Machine-learning estimates, not calculations

{"formula": "Fd-3m Bi2Ir2O7(100) on Fm-3m KCl(100)", "xc": "ML-predicted r²SCAN+rVV10", "remark": "this method failed a lab check: work of separation", "work of separation [J/m²]": 0.32}
{"formula": "CaF2 (111)/CsCuO (110)", "xc": "ML-predicted r²SCAN+rVV10", "work of separation [J/m²]": 0.23}
{"formula": "P-62m TaN(10-11) on Pm-3m ThTe(110)", "xc": "ML-predicted r²SCAN+rVV10", "work of separation [J/m²]": 2.65}
{"formula": "P4/mmm CoPt(100) on I-42d CuGaSe2(103)", "xc": "ML-predicted r²SCAN+rVV10", "remark": "this method failed a lab check: work of separation", "work of separation [J/m²]": 2.27}
{"formula": "NaYS2 (10-14)/NdOCl (001)", "xc": "ML-predicted r²SCAN+rVV10", "work of separation [J/m²]": 0.7}
{"formula": "Pd7Se4 (100)/La4Ti3O12 (10-14)", "xc": "ML-predicted r²SCAN+rVV10", "remark": "this method failed a lab check: work of separation", "work of separation [J/m²]": 1.06}
{"formula": "ZrSi2 (021)/Co2MnGa (110)", "xc": "ML-predicted r²SCAN+rVV10", "work of separation [J/m²]": 3.42}
{"formula": "orthorhombic BaTiO3 (010)/SrF2 (110)", "xc": "ML-predicted r²SCAN+rVV10", "work of separation [J/m²]": 0.91}